# Machine-learning estimates for real and hypothetical materials (not calculations)

When the (100) surface plane of cubic Ta3NbTc4 [Im-3m] is calculated with ML-r²SCAN, the work function is 3.5 eV. We ran ML-r2SCAN+rVV10 on P-3m1 PtSe2(0001) on Cmcm YBO3(100) (remark: this method failed a lab check) and found that its ideal work of separation (W_sep) is 0.4 J m⁻². We ran ML-r2SCAN+rVV10 with HSE06 band edges on monolayer SnSe2 on Sn(101) (remark: this method failed a lab check) and found that its barrier height Φ_Bn is 0.0 eV. We ran ML-r²SCAN on the (110) surface plane of monoclinic Sr2BeZnF8 [P2_1/c] (from the bulk band edges) and found that its ionization energy is 8.3 eV. We ran ML-r²SCAN on monoclinic Mn4NiO5 [C2/c] and found that its predicted energy gap is 1.3 eV. When the Ni (001)–RuO2 (110) (rutile structure) interface is calculated with ML-r2SCAN+rVV10 (remark: this method failed a lab check), the separation work is 2.8 J m⁻². We ran ML-r2SCAN+rVV10 on a-P0.93H0.07 (density 3.152 g/cm³) (remark: a learned potential made the glass) and found that its elastic modulus (E) is 168 GPa. When Ni3Sn4 on an InAlP2 (001) substrate is calculated with ML-r2SCAN with HSE06 band edges (remark: this method failed a lab check), the barrier height Φ_Bn is 1.2 eV. We ran ML-r2SCAN+rVV10 on triclinic Ni(BrO3)2·2H2O [P-1] and found that its predicted energy gap is 2.8 eV. We ran ML-r²SCAN on monoclinic Li5SbO5 [C2/m] (T/K = 300) and found that its monoisotopic lattice thermal conductivity is 6 W/mK. We ran ML-r2SCAN+rVV10 with HSE06 band edges on Fm-3m ZrN(100) on P-3m1 Pr2O2Se(0001) (remark: this method failed a lab check; 4f levels left out) and found that its barrier height Φ_Bn is 0.4 eV. We ran ML-r2SCAN+rVV10 on monolayer h-BN on Y(0001) and found that its W_ad (unrelaxed) is 1.1 J m⁻². When a Nd_La center in tetragonal La2Cu2O2TeS [P4mm] (optimal growth conditions for forming the defect) is calculated with ML-r2SCAN with HSE06 band edges (remark: further charges may be stable), the midgap formation energy is 0.0 eV. We ran ML-r²SCAN on the largely disordered Al3Be/a-SiO2 interface (remark: a learned potential made the glass; this method failed a lab check) and found that its metal gate effective work function is 3.8 eV. When HoRh (100) (Pm-3m) on Fe (110) (Im-3m) is calculated with ML-r2SCAN+rVV10 (remark: this method failed a lab check), the ideal work of separation (W_sep) is 4.2 J m⁻². When trigonal Sc4B9NO18 [P3m1] is calculated with ML-r²SCAN (remark: without LO-TO splitting), the top zone-centre optical mode is 1277 cm^-1. We ran ML-r2SCAN+rVV10 on monoclinic ScHf5N5 [C2/m] and found that its predicted energy gap is 0.0 eV. When a-Si0.66Ti0.25La0.09O1.955 is calculated with ML-r²SCAN (remark: a learned potential made the glass), the formation energy per atom (ΔE_f) is -3.0 eV per atom. When monoclinic Be2GeSiN4 [P2_1] is calculated with ML-r²SCAN, the ε_s is 9. We ran ML-r2SCAN+D4 on the (0001) surface plane of trigonal Cu3Hg12Sb2 [P-3m1] and found that its work function is 4.2 eV. We ran ML-HSE06 on B4AsP3 [P-43m] and found that its optical permittivity ε_opt is 8. When the (100) surface plane of cubic NaFe2Sb3O11 [Pn-3] is calculated with ML-r²SCAN, the ionization energy is 6.3 eV. We ran ML-r²SCAN on amorphous Y67Si33 oxynitride with 38% N (remark: a learned potential made the glass) and found that its predicted band gap (tail states included) is 3.1 eV. We ran ML-HSE06 on a Co_Be center in orthorhombic BaBe2Si2O7 [Pmn2_1] (remark: further charges may be stable) and found that its E(0/+1) - E_VBM is 1.9 eV.